Predictions of a model fitted to DFT for real and hypothetical materials (not calculations).

## CsKIn2Sb8 (Pmn21)
ML-r2SCAN and r2SCAN+rVV10 results
high-frequency dielectric constant: 11.6

## ScCu (R3m)
ML-DFT (r2SCAN) results
unscreened plasma frequency: 3.23 eV

## CdIn4P4Se (R3m), selenium-site fluorine, in the growth that favours it most
ML-r2SCAN+rVV10 with HSE06 band edges results
remark: further charges may be stable
defect formation enthalpy with the Fermi energy at midgap: 0.65 eV

## Ca3MgTe4 (Pm-3m)
ML-r2SCAN+rVV10 results
formation energy: -1.65 eV per atom

## Sr2AlSbO5 (I4/mmm), Sb vacancy
ML-DD-RSH-CAM results
remark: further charges may be stable
(+/0) donor level above the valence band: 1.05 eV

## MgS/Cd0.0625Zn0.9375Se heterojunction (substrate: Cd0.125Mg0.875S0.9375Se0.0625(001))
ML-HSE06+SOC results
remark: this method failed a lab check
conduction band offset (Zn0.9375Cd0.0625Se relative to MgS): -0.67 eV

## Pt(001) on LaAlO3(10−14) (rhombohedral perovskite structure)
ML-r2SCAN+rVV10 results
remark: this method failed a lab check
work of separation: 1.52 J m-2

## melt-quenched amorphous Ga0.05Sb0.39Se0.33S0.23
an ML model of a learned potential results
specific mass: 4.84 g/cm³

## B12H10Br3Ag2Sb (P-1)
ML-r2SCAN+rVV10 results
hole effective mass mh*: 2.85 m_e

## AgAlS2(101) on a MoB2(10-14) substrate
ML-r2SCAN+rVV10 results
remark: this method failed a lab check
work of separation: 1.53 J m-2

## Rb3InNp2S6 (C2/m)
ML-r2SCAN+rVV10 results
hole effective mass mh*: 3.17 m_e

## melt-quenched amorphous Ga0.16Ge0.12As0.38S0.34
ML-hybrid DFT (HSE06) results
remark: a learned potential made the glass
estimated electronic gap not counting tail states: 2.01 eV

## a-SiO2/a-HfO2 (oxide layer: 75% Be + 25% Tl)
ML-DFT (r2SCAN) results
remark: a learned potential made the glass; this method failed a lab check; the HfO2 is largely crystalline
Vt shift: -0.296 V

## Zn(0001) on SrF2(111) (fluorite structure)
ML-r2SCAN+rVV10 results
remark: this method failed a lab check
work of separation: 0.36 J m-2

## Al4Ga2Ni3MoO15 (P-1)
ML-hybrid DFT (HSE06) results
estimated band gap: 2.65 eV

## Rb3CuCl6 (R-3m)
ML-DFT (r2SCAN) results
conduction-band effective mass: 5.0 m_e

## Rh2OGa (Fm-3m)
ML-DFT (r2SCAN) results
unscreened plasma frequency: 4.12 eV

## Al0.1875In0.8125P/GaP0.1875As0.8125 heterojunction (substrate: Al0.125Ga0.875As(001))
ML-HSE06+SOC results
remark: this method failed a lab check
valence band offset (In0.8125Al0.1875P relative to GaAs0.8125P0.1875): -0.40 eV

## lead(IV) oxide (Fm-3m), hydrogen in an interstitial position, in the growth that favours it most
ML-r2SCAN with HSE06 band edges results
remark: further charges may be stable
defect formation enthalpy with the Fermi energy at midgap: -0.32 eV

## NaGaTaN3 (P43)
ML-DFT (r2SCAN) results
remark: without LO-TO splitting
ω_max(Γ): 924 cm⁻¹

## In(101) on BaSO4(001) (baryte structure)
ML-r2SCAN+rVV10 with HSE06 band edges results
n-SBH: 3.70 eV

## Zn(0001) on Sr-terminated SrSnO3(010) (orthorhombic perovskite structure)
ML-r2SCAN+rVV10 results
remark: this method failed a lab check
work of separation: 0.75 J m-2

## (111) platinum(IV) oxide surface (Fd-3m)
ML-DFT (r2SCAN) results
VBM depth below vacuum: 6.20 eV

## SrMnN2 (I-42d)
ML-DFT (r2SCAN) results
estimated band gap: 0.00 eV